orthorhombic Er2HfS5 [Pnma, orthorhombic], niobium-for-hafnium substitution by ML-DD-RSH-CAM (remark: further charges may be stable; 4f levels left out) => (1+/0) defect level above the top of the valence band 1.20 eV
tetragonal Na3Al2GaSe6 [P-42_1m, tetragonal], magnesium-for-sodium substitution by ML-r2SCAN with HSE06 band edges (remark: further charges may be stable) => (1+/0) defect level above the top of the valence band 2.72 eV